Estimated by a model fitted to DFT

Within estimated r²SCAN+rVV10, Nb2O5(100) (C2/c) with an AlPO4(10-10) (P3_121) overlayer is found to have a separation work of 1.13 J/m^2.
Within estimated r²SCAN+rVV10, MgMoN2(10-10) (P6_3/mmc) with an InGa3N4(010) (Cm) [wurtzite (11-20)] overlayer is found to have a separation work of 1.5 J/m^2.
Ag(110) (Fm-3m) with a ZrB2(0001) (P6/mmm) overlayer was studied in estimated r²SCAN+rVV10, where its separation work equals 2.87 J/m^2.
Within estimated r²SCAN+rVV10, OsSi(110) (P2_13) with a SiC2N4(110) (Pn-3m) overlayer is found to have a separation work of 1.12 J/m^2.
Within estimated r²SCAN+rVV10, P63/mmc AuSn(0001) on Amm2 SrNb6O16(010) (remark: this method failed a lab check: work of separation) is found to have a separation work of 0.82 J/m^2.
TiRu(111) (Pm-3m) with a BaMoO3(111) (Pm-3m) overlayer was studied in estimated r²SCAN+rVV10, where its separation work equals 3.27 J/m^2.
Within estimated r²SCAN+rVV10, HfZrO4(102) (P2_1) [ferroelectric hafnia (210)] with a CuBSe2(101) (I-42d) overlayer is found to have a separation work of 1.23 J/m^2.
Ti5Si4(101) (P4_12_12) with a MgAu(110) (Pm-3m) overlayer was studied in estimated r²SCAN+rVV10, where its separation work equals 2.29 J/m^2.
Within estimated r²SCAN+rVV10, I-42d ZnSiAs2(100) on P63/mmc CuAlO2(10-10) is found to have a separation work of 0.77 J/m^2.
Fm-3m Fe3Si(111) on Pm-3m YPt3(100) was studied in estimated r²SCAN+rVV10, where its separation work equals 4.64 J/m^2.
NbP(001) (I4_1md) with an Ag(111) (Fm-3m) overlayer was studied in estimated r²SCAN+rVV10, where its separation work equals 2.89 J/m^2.
Within estimated r²SCAN+rVV10, GeS(001) (Pnma) with a ScPtSb(110) (F-43m) overlayer is found to have a separation work of 0.94 J/m^2.
the Ca(001)–GeO2(100) (rutile type) interface was studied in estimated r²SCAN+rVV10 (remark: this method failed a lab check: a work of adhesion's change between two substrates), where its ideal work of separation (W_sep) equals 2.42 J/m^2.
Within estimated r²SCAN+rVV10, TlF(001) (Pbcm) with a MnPd(101) (P4/mmm) overlayer (remark: this method failed a lab check: work of separation) is found to have a separation work of 0.95 J/m^2.
P63/mmc Ru(10-10) on Im-3 IrAs3(100) was studied in estimated r²SCAN+rVV10 (remark: this method failed a lab check: work of separation), where its separation work equals 3.31 J/m^2.
P4/mmm TiAlN2(110) [rock salt (100)] on Fm-3m Rh(111) was studied in estimated r²SCAN+rVV10, where its separation work equals 3.14 J/m^2.